Estimates, from a fitted model

# ML-estimated formation enthalpy [eV/atom]; ML-estimated highest phonon frequency [cm-1]; ML-estimated average atomic volume [Å³]
Re2Na2O5, -1.8 720 11.4
AsBi, -0.04 150 28
Na2ZrO3, -2.9 570 12.6
Mn2O (Pn-3m), -1.1 480 11.8
TiCl5, -1.6 500 29
Li2ZnF4, -3.0 570 10.4
CaGd2O4, -3.6 620 14.4
MgSi5, -0.01 480 19.1
Nb6Rh7, -0.42 240 15.4
Na3MoN3, -0.47 930 15.2
Mn3Sb2 (I41cd), -0.16 210 19.6
Co(ONa)2, -1.5 600 13.1
ordered Cs1.5K1.5AlF6, -3.5 590 17.7
SrPH5, -0.34 2200 12.3
K4Er2MgTe6, -1.4 210 36
Cs4SrO3, -1.6 330 29